Values estimated by a neural network for real and hypothetical materials (not first-principles results).

formula  space group  theory  lead of parallel spins over the best other order [meV per magnetic atom]
Al<sub>2</sub>MoN<sub>5</sub>  Cmcm  ML-r2SCAN  -4